Estimated by a model fitted to DFT

| formula | functional | ideal work of separation [J m⁻²] |
|---|---|---|
| IrGe(011)/SrHg(100) interface | ML-r²SCAN+rVV10 | 2.3 |